{"formula": "Ce1 Li4 Se8 Y3", "sg": "No. 166", "xc": "ML-r²SCAN+rVV10", "average LTC at 300 K excluding isotope scattering, from r2SCAN Boltzmann transport calculations [W m⁻¹ K⁻¹]": 2.02}
{"formula": "ZrBeCd3Te3Se3", "sg": "P-1", "case": "at 300 K", "xc": "ML-r2SCAN", "isotopically pure lattice thermal conductivity [W m⁻¹ K⁻¹]": 1.64}
{"formula": "Al1 Be2 N4 P1", "sg": "No. 115", "case": "temperature: 300", "xc": "ML-r2SCAN", "average LTC at 300 K excluding isotope scattering, from r2SCAN Boltzmann transport calculations [W m⁻¹ K⁻¹]": 181}
{"formula": "Ni4 Sb4 Sn1 V1 Y5", "sg": "No. 82", "case": "temperature: 300", "xc": "ML-r2SCAN", "average LTC at 300 K excluding isotope scattering, from r2SCAN Boltzmann transport calculations [W m⁻¹ K⁻¹]": 4.9}
{"formula": "YWN3", "sg": "P21/m", "case": "at 300 K", "xc": "ML-r2SCAN", "isotopically pure lattice thermal conductivity [W m⁻¹ K⁻¹]": 10.6}
{"formula": "Ac7 H7 In2 Se13 Sr5", "sg": "No. 12", "xc": "ML-r2SCAN", "average LTC at 300 K excluding isotope scattering, from r2SCAN Boltzmann transport calculations [W m⁻¹ K⁻¹]": 1.17}
{"formula": "Ba3 Ca1 Sn2", "sg": "No. 72", "case": "T = 300 K", "xc": "ML-r2SCAN", "isotopically pure lattice thermal conductivity [W m⁻¹ K⁻¹]": 0.91}
{"formula": "P6 Si4 Sr3", "sg": "No. 11", "case": "temperature: 300", "xc": "ML-r2SCAN", "average LTC at 300 K excluding isotope scattering, from r2SCAN Boltzmann transport calculations [W m⁻¹ K⁻¹]": 1.95}
{"formula": "Ge2 O6 Pb1", "sg": "No. 162", "xc": "ML-r2SCAN", "average LTC at 300 K excluding isotope scattering, from r2SCAN Boltzmann transport calculations [W m⁻¹ K⁻¹]": 18.3}
{"formula": "Bi1 Gd2 Mn3 O18 Te3", "sg": "No. 14", "case": "T = 300 K", "xc": "ML-r²SCAN+U", "isotopically pure lattice thermal conductivity [W m⁻¹ K⁻¹]": 3.5}
{"formula": "Cr1 O16 Ta6", "sg": "No. 6", "case": "temperature: 300", "xc": "ML-r2SCAN", "average LTC at 300 K excluding isotope scattering, from r2SCAN Boltzmann transport calculations [W m⁻¹ K⁻¹]": 4.0}
{"formula": "Al1 Sb1 Se3", "sg": "No. 11", "case": "T = 300 K", "xc": "ML-r²SCAN+rVV10", "isotopically pure lattice thermal conductivity [W m⁻¹ K⁻¹]": 2.83}
{"formula": "Bi1 In1 Mg2 O6", "sg": "No. 146", "xc": "ML-r2SCAN", "average LTC at 300 K excluding isotope scattering, from r2SCAN Boltzmann transport calculations [W m⁻¹ K⁻¹]": 9.6}
{"formula": "Ga20 O41 Sr2 W3", "sg": "No. 8", "xc": "ML-r2SCAN", "average LTC at 300 K excluding isotope scattering, from r2SCAN Boltzmann transport calculations [W m⁻¹ K⁻¹]": 2.11}
{"formula": "Ca3 Ge1 Mg3 O11 Sc2", "sg": "No. 15", "case": "temperature: 300", "xc": "ML-r2SCAN", "average LTC at 300 K excluding isotope scattering, from r2SCAN Boltzmann transport calculations [W m⁻¹ K⁻¹]": 4.2}
{"formula": "As2 Mg1 O10 Te2", "sg": "No. 64", "case": "T = 300 K", "xc": "ML-r2SCAN", "isotopically pure lattice thermal conductivity [W m⁻¹ K⁻¹]": 5.2}